Properties predicted by machine learning for possibly hypothetical materials (not first-principles results).

We ran ML-r2SCAN on the a-ZrO<sub>2</sub>/Al<sub>3</sub>Cr interface, with 2 interfacial O atoms per nm² (remark: a learned potential made the glass; this method failed a lab check) and found that its effective work function of the metal on the dielectric is 3.6 eV.
When ScCu on amorphous HfO2 is calculated with ML-r2SCAN (remark: a learned potential made the glass; this method failed a lab check), the effective work function of the metal on the dielectric is 3.4 eV.
We ran ML-r2SCAN on the a-HfO<sub>2</sub>/crystalline TiYC<sub>2</sub> interface (remark: a learned potential made the glass; this method failed a lab check) and found that its effective work function of the metal on the dielectric is 3.5 eV.
When the a-ZrO<sub>2</sub>/crystalline Nb<sub>3</sub>ZrN<sub>4</sub> interface is calculated with ML-r2SCAN (remark: a learned potential made the glass; this method failed a lab check), the effective work function of the metal on the dielectric is 3.6 eV.
We ran ML-r2SCAN on the a-SiO<sub>2</sub>/Ni<sub>3</sub>Au interface (remark: a learned potential made the glass; this method failed a lab check) and found that its effective work function of the metal on the dielectric is 4.5 eV.
When crystalline Mn on amorphous ZrO2 is calculated with ML-r2SCAN (remark: a learned potential made the glass; this method failed a lab check), the effective work function of the metal on the dielectric is 4.1 eV.
We ran ML-r2SCAN on the a-HfO<sub>2</sub>/Ir<sub>3</sub>Mo interface, with 7 interfacial O atoms per nm² (remark: a learned potential made the glass; this method failed a lab check) and found that its effective work function of the metal on the dielectric is 5.6 eV.
When the a-SiO<sub>2</sub>/CrNb interface is calculated with ML-r2SCAN (remark: a learned potential made the glass; this method failed a lab check), the effective work function of the metal on the dielectric is 3.9 eV.
We ran ML-r2SCAN on the a-Al<sub>2</sub>O<sub>3</sub>/AgCa interface (remark: a learned potential made the glass; this method failed a lab check) and found that its effective work function of the metal on the dielectric is 3.3 eV.
We ran ML-r2SCAN on the a-SiO<sub>2</sub>/InZr interface (remark: a learned potential made the glass; this method failed a lab check) and found that its effective work function of the metal on the dielectric is 4.0 eV.
When crystalline NiW on amorphous SiO2 is calculated with ML-r2SCAN (remark: a learned potential made the glass; this method failed a lab check), the effective work function of the metal on the dielectric is 4.4 eV.
We ran ML-r2SCAN on the a-HfO<sub>2</sub>/crystalline V<sub>3</sub>TiGa<sub>4</sub> interface (remark: a learned potential made the glass; this method failed a lab check) and found that its effective work function of the metal on the dielectric is 3.9 eV.
We ran ML-r2SCAN on the a-HfO<sub>2</sub>/Tc interface, with 7 interfacial O atoms per nm² (remark: a learned potential made the glass; this method failed a lab check) and found that its effective work function of the metal on the dielectric is 4.9 eV.
We ran ML-r2SCAN on the a-HfSiO<sub>4</sub>/V<sub>3</sub>Sn interface (remark: a learned potential made the glass; this method failed a lab check) and found that its effective work function of the metal on the dielectric is 4.4 eV.
We ran ML-r2SCAN on the a-HfO<sub>2</sub>/crystalline Nb<sub>3</sub>TaN<sub>4</sub> interface (remark: a learned potential made the glass; this method failed a lab check) and found that its effective work function of the metal on the dielectric is 4.0 eV.
When the a-ZrO<sub>2</sub>/Ti<sub>3</sub>Nb interface, with 4.5 interfacial O atoms per nm² is calculated with ML-r2SCAN (remark: a learned potential made the glass; this method failed a lab check), the effective work function of the metal on the dielectric is 3.7 eV.